TiZn2Cu2Si2Ni [P4mm] by ML-DFT (r2SCAN) => ε″ (interband, 2 eV) 21
Cu₂GaAlSe₂S₂ [C2], missing sulfur atom, in the growth limit that most favours this defect by ML-r2SCAN with HSE06 band edges (remark: further charges may be stable) => defect formation energy ΔH_D,q (q = +1, E_F = E_V) 2.1 eV